Values estimated by a neural network for real and hypothetical materials

Formula	Theory	Remark	Formation energy [eV/atom]
amorphous Ge25As30Se45	ML-r2SCAN+D3	a learned potential made the glass	-0.06
amorphous MgScSiOx (Mg:Sc:Si = 59:21:20)	ML-r2SCAN	a learned potential made the glass	-3.07
amorphous In–Se–S (16 at.% In, 12 at.% Se and 72 at.% S)	ML-r2SCAN+D3	a learned potential made the glass	-0.18
amorphous TaAlSiOx (Ta:Al:Si = 40:38:22)	ML-r2SCAN	a learned potential made the glass	-2.99